# Approximate values from a learned model for known or invented materials (not calculations)

Crystal; Symmetry; Case; Theory; Result
zircon-type HoAsO4; -; oxygen diffusion via vacancies, ion charge: -2, path: the easiest; ML-r2SCAN on a learned potential's paths; E_mig 0.81 eV
TeS2O5; P21; -; ML-r2SCAN+rVV10; estimated Eg 2.81 eV